Learned estimates of DFT results (not first-principles results):

Compound	Space group	Functional	Permittivity at 633 nm (ε1)
InRuSrB2	I-4m2, No. 119	ML-r²SCAN	6